{"compound": "CuMgZnTe3", "space_group": "C2/m", "system": "(13-1) face", "method": "ML-RPBE", "adsorption energy of CO by RPBE [eV]": -0.41}
{"compound": "WNiTi", "space_group": "P-62m", "system": "(11-21) face", "method": "ML-r2SCAN meta-GGA", "adsorption energy of OH by r2SCAN [eV]": -2.16}